Formula	Symmetry	Case	Theory	Remark	Result
β-Co	-	single magnesium impurity atom	ML-r²SCAN	-	enthalpy of solution from the pure element 0.68 eV
Cr₆LaS₈	R3̄, rhombohedral	-	ML-r2SCAN+rVV10, from the Fermi surface	-	direction-averaged plasma frequency 0.90 eV
Rb3LuI6	R-3	-	ML-r2SCAN+rVV10	-	m_h* 4.6 m_e
SrClF	P4/nmm, tetragonal	substitutional chromium impurity at the strontium site, in the growth that favours it most	ML-r2SCAN with HSE06 band edges	further charges may be stable	formation energy (E_F = E_g/2) 1.38 eV